Estimates, from a fitted model

The tabulated ML-estimated formation enthalpy of IrNa4Se4 is -0.9 eV/atom.
The tabulated ML-estimated formation enthalpy of AgHF2 is -1.6 eV/atom.